Task: estimate the ML-DFT-r2SCAN result for TiTa₂Si (space group Cmcm).
Answer: ρ × λ (worst axis) 27.0 ×10⁻¹⁶ Ω m²

Q: What does ML-DFT-r2SCAN give for YCuSi (space group P1)?
A: The ρ × λ (worst axis) is 39.4 ×10⁻¹⁶ Ω m².